# Output of a DFT surrogate for known or invented materials (not calculations)

At the ML-HSE06 with spin-orbit coupling where it matters, over all directions level, monoclinic Ba3Tl6Cd2In4Te14 (Cm) shows an effective mass of electrons of 0.4 m₀.
According to ML-r2SCAN+rVV10, tetragonal Rb2TiCl5F (I4mm) has an effective mass of electrons of 4 m₀.
According to ML-r2SCAN+U+rVV10, Rb2SnCl4F2 (I4/mmm) has an effective mass of electrons of 0.6 m₀.
At the ML-r2SCAN+rVV10 level, Ca3(TeO3)2Cl2 (C2/m) shows an effective mass of electrons of 1.2 m₀.
At the ML-r²SCAN level, cubic TiO(SO3) (F-43m) shows an effective mass of electrons of 2.5 m₀.
According to ML-r²SCAN, MgAl8Tl8Ge7S24 (Cm) has an effective mass of electrons of 0.7 m₀.
According to ML-r2SCAN+U, monoclinic CsYFeO3 (P21/m) has an effective mass of electrons of 0.8 m₀.
At the ML-r2SCAN+rVV10 level, tetragonal C4H20FS4P (I41/a) shows an effective mass of electrons of 1.2 m₀.
According to ML-r2SCAN+U, inverse trirutile V2WO6 has an effective mass of electrons of 2.4 m₀.
According to ML-r2SCAN+U, Zn5Co5O13F (Cc) has an effective mass of electrons of 4 m₀.
According to ML-r²SCAN, triclinic ZnMgOTe (P-1) has an effective mass of electrons of 0.22 m₀.
At the ML-r2SCAN+rVV10 level, triclinic Pb2(BF4)F3 (P-1) shows an effective mass of electrons of 1.2 m₀.